ML-r2SCAN meta-GGA gives F12Ga3KRb2 (space group R-3m) a shear modulus of 23 GPa. ML-r2SCAN meta-GGA gives C2YZr (space group I4_1/amd) a shear modulus of 105 GPa. ML-r2SCAN meta-GGA gives F7HgSb (space group Pa-3) a shear modulus of 12 GPa. ML-r2SCAN meta-GGA gives CuIrRh2 (space group Cmcm) a shear modulus of 118 GPa.